Calculated results with some random noise added

With approximate HSE06, we obtain for one Zr atom in place of a host Al atom paired with the La_Al substitutional defect at nearest-neighbour distance in α-Al2O3 a ε(0/-1) referenced to the valence band edge of 6.58 eV.